ML-r2SCAN predicts that AuPt on amorphous HfO2 with 4.5 O/nm² between them (remark: a learned potential made the glass) has a work of separation W_sep without relaxation of 2.40 J/m^2.
an ML model of a learned potential predicts that amorphous gallium-antimony-tellurium-selenium (44 at.% Ga, 16 at.% Sb, 16 at.% Te and 24 at.% Se) has a ρ_mass of 5.07 g/cm³.
ML-r2SCAN+rVV10 with HSE06 band edges gives cubic VFeSb(110) covered by hexagonal Zr(0001) (remark: this method failed a lab check) an n-type barrier height of 0.62 eV.
ML-r2SCAN gives LaPd5 on ZnO(10-10) an interfacial energy per unit area (γ_int) of -0.41 J/m^2.
ML-r2SCAN+rVV10 gives monolayer PdS2 on Ti(10-10) an ideal work of separation (unrelaxed) of 7.48 J/m^2.
ML-r2SCAN with hybrid band edges predicts that GaN with an amorphous Zr0.6Al0.4O1.54N0.17 overlayer (remark: a learned potential made the glass; this method failed a lab check) has a conduction-edge offset (Zr0.6Al0.4O1.54N0.17 relative to GaN) of 1.48 eV.
ML-r2SCAN on a learned potential's paths gives W migration by the vacancy mechanism in WNi4Pt4 (I4/mmm) (path: the easiest) a diffusion energy barrier of 2.61 eV.
ML-r2SCAN+rVV10 with HSE06 band edges predicts that monolayer ZrS2 on Rh(111) (remark: this method failed a lab check) has an n-type barrier height of 0.64 eV.
ML-r2SCAN+rVV10 gives single-layer phosphorene/Co(0001) an ideal work of separation (unrelaxed) of 3.27 J/m^2.
ML-HSE06 gives Li3Sr2NbO6 (Fddd) a predicted energy gap of 4.97 eV.
ML-r2SCAN+rVV10 predicts that a-In-Si-Ga-Zn-O (cation ratio In:Si:Ga:Zn = 44:21:19:16) (remark: a learned potential made the glass) has a mass density ρ_m of 5.41 g/cm³.
ML-r2SCAN+rVV10 predicts that hexagonal intermetallic Hf3Bi5 (P6/mmm) has a heat of formation of -0.11 eV atom⁻¹.
ML-r2SCAN gives amorphous Al48Y28Ta24 oxide (remark: a learned potential made the glass) a predicted energy gap including band tails of 4.07 eV.
an ML model of a dielectric-dependent hybrid + SOC predicts that the BaTiO3/BaSn0.25Ti0.75O3 heterojunction grown on SrTiO3(001) (remark: this method failed a lab check) has a valence band discontinuity ΔE_v (positive if higher in BaTiO3) of 0.40 eV.
an ML model of a dielectric-dependent hybrid + SOC predicts that β-Ga2O3/β-Al0.5In0.5GaO3 on β-Ga2O3(001) (remark: this method failed a lab check) has a conduction band discontinuity ΔE_c (positive if higher in β-Al0.5In0.5GaO3) of -0.04 eV.
ML-r2SCAN+rVV10 gives a-Al24.7Si13.3O58.9N3.1 (remark: a learned potential made the glass) an energy of formation ΔE_f of -2.99 eV atom⁻¹.